Source of all values: a machine-learned model estimating the named method's output, not calculations or measurements. Some random noise has been added.

Within the estimated HSE06 approximation, the binding energy (positive if they attract) (between neutral defects) for a substitutional strontium impurity at the aluminum site neighboring interstitial boron in θ-alumina takes the value about 7.0 eV.
According to estimated HSE06, the pair binding energy (positive if bound) for neutral pair from neutral constituents for Co at an interstitial site adjacent to substitutional Si on the O site in corundum (Al₂O₃) equals about 5.99 eV.
The E_bind (neutral pair from neutral constituents, > 0 is attractive) for a complex of scandium at an interstitial site and molybdenum at an interstitial site in sinoite (disilicon dinitride oxide), according to estimated HSE06, is 1.5 eV.
Based on estimated HSE06, the binding energy (positive if they attract) (between neutral defects) for F_i–W_i in α-SnO (P4/nmm, No. 129) is estimated at 0.57 eV.
The estimated HSE06 functional places the binding energy (positive if they attract) (between neutral defects) for hydrogen at an interstitial site paired with an oxygen vacancy defect (H_i–v_O) in C-type yttria at 3.66 eV.
[estimated HSE06] The E_bind (neutral defects, energy cost of separating the pair) for bismuth at the oxygen position next to interstitial manganese (Bi_O–Mnᵢ) in monoclinic HfO₂ is 2.7 eV.
The table lists the estimated HSE06 binding energy (positive if they attract) (between neutral defects) for a defect pair of W-site Mo and S-site P in 2H-tungsten(IV) sulfide (P6$_{3}$/mmc) as 1.0 eV.
For interstitial Pt next to interstitial Zr in zinc-blende ZnSe (F-43m), the binding energy Eb (neutral defects, positive = bound) at the estimated HSE06 level of theory is 1.85 eV.
According to estimated HSE06, the binding energy (separated minus paired, all defects neutral) for one chromium atom adsorbed on the sheet next to an adsorbed hafnium atom in WS2 monolayer equals 3.1 eV.
This section concerns a defect pair of a carbon-on-sulfur substitution and a gallium-on-molybdenum substitution in 2H-moly disulfide (P6₃/mmc), whose binding energy (positive if they attract) (between neutral defects) in estimated HSE06 is about 1.5 eV.
